Values estimated by a neural network for materials that may not exist (not calculations):

ML-r2SCAN+rVV10 with HSE06 band edges run on CdTe(100) (F-43m) on Ba2BiSbO6(01-12) (R-3) finished: valence-band edge of CdTe above that of Ba2BiSbO6 = 0.7 eV
ML-r2SCAN+rVV10 with HSE06 band edges run on BaB2Se6(001) (Cmce) on LaGaO3(100) (Pnma) finished: valence-band edge of BaB2Se6 above that of LaGaO3 = 1.8 eV
ML-r2SCAN+rVV10 with HSE06 band edges run on NaCl(100) (Fm-3m) on GeSb2Te4(0001) (R-3m) finished: valence-band edge of NaCl above that of GeSb2Te4 = -2.9 eV
ML-r2SCAN+rVV10 with HSE06 band edges run on P63/mmc Sc2O2S(0001) on Cmcm BaZnOS(110) finished: valence-band edge of Sc2O2S above that of BaZnOS = -0.5 eV
ML-r2SCAN+rVV10 with HSE06 band edges run on NiSi3P4(102) (I-42m) on BaHBr(001) (P4/nmm) finished: valence-band edge of NiSi3P4 above that of BaHBr = 1.0 eV
ML-r2SCAN+rVV10 with HSE06 band edges run on Zr3GeO8(101) (I-42m) on BAs(110) (F-43m) finished: valence-band edge of Zr3GeO8 above that of BAs = -3.5 eV
ML-r2SCAN+rVV10 with HSE06 band edges run on I-42d SiO2(001) on Pnma SrHfO3(101) finished: valence-band edge of SiO2 above that of SrHfO3 = -1.9 eV
ML-r2SCAN+rVV10 with HSE06 band edges run on TmOI(001) (P4/nmm) on CdGeAs2(110) (I-42d) (remark: 4f levels left out) finished: valence-band edge of TmOI above that of CdGeAs2 = -1.7 eV
ML-r2SCAN+rVV10 with HSE06 band edges run on Bi2O2Te(103) (I4/mmm) on InTaO4(010) (P2/c) finished: valence-band edge of Bi2O2Te above that of InTaO4 = 2.9 eV
ML-r2SCAN+rVV10 with HSE06 band edges run on CdS(110) (F-43m) on AlP(110) (F-43m) finished: valence-band edge of CdS above that of AlP = -0.5 eV
ML-r2SCAN+rVV10 with HSE06 band edges run on InSe(0001) (R3m) on YScO3(100) (Pnma) finished: valence-band edge of InSe above that of YScO3 = 1.3 eV
ML-r2SCAN+rVV10 with HSE06 band edges run on Mg2GeO4(110) (Fd-3m) on SnO2(100) (P4_2/mnm) finished: valence-band edge of Mg2GeO4 above that of SnO2 = 0.3 eV